Output of a DFT surrogate for real and hypothetical materials (not first-principles results):

We ran ML-r2SCAN with HSE06 band edges on zinc replacing gallium in Ag<sub>2</sub>Ga<sub>2</sub>TeS<sub>3</sub> in C2 (at the chemical potential limit most favorable to the defect) (remark: further charges may be stable) and found that its defect formation energy at mid-gap is 0.43 eV.
When fluorine replacing sulfur in erbium copper sulfide ErCuS<sub>2</sub> in Pnma (at the chemical potential limit most favorable to the defect) is calculated with ML-r2SCAN with HSE06 band edges (remark: further charges may be stable), the defect formation energy at mid-gap is 1.55 eV.
When vanadium replacing rubidium in Rb-Zn-Ag-Bi compound Rb<sub>20</sub>Zn<sub>5</sub>Ag<sub>4</sub>Bi<sub>6</sub> in R-3m (at the chemical potential limit most favorable to the defect) is calculated with ML-r2SCAN+rVV10 with HSE06 band edges (remark: further charges may be stable), the defect formation energy at mid-gap is 2.91 eV.
We ran ML-r2SCAN with HSE06 band edges on C on Bi's site in Ca3BiN in Pm-3m (in the growth that favours it most) (remark: further charges may be stable) and found that its defect formation energy at mid-gap is 3.15 eV.
When the arsenic vacancy in MgZnSi<sub>2</sub>As<sub>4</sub> in I-4 (at the chemical potential limit most favorable to the defect) is calculated with ML-r2SCAN with HSE06 band edges (remark: further charges may be stable), the defect formation energy at mid-gap is 2.51 eV.
We ran ML-r2SCAN+rVV10 with HSE06 band edges on a hydrogen interstitial in magnesium cadmium selenide MgCd<sub>3</sub>Se<sub>4</sub> in P-43m (at the chemical potential limit most favorable to the defect) (remark: further charges may be stable) and found that its defect formation energy at mid-gap is 1.56 eV.
We ran ML-r2SCAN with HSE06 band edges on the tellurium vacancy in As<sub>2</sub>Te<sub>2</sub>S in P2<sub>1</sub>/c (at the chemical potential limit most favorable to the defect) (remark: further charges may be stable) and found that its defect formation energy at mid-gap is 1.23 eV.
We ran ML-r2SCAN with HSE06 band edges on gadolinium replacing calcium in Ca<sub>3</sub>GeO in Pm-3m (at the chemical potential limit most favorable to the defect) (remark: further charges may be stable) and found that its defect formation energy at mid-gap is 0.19 eV.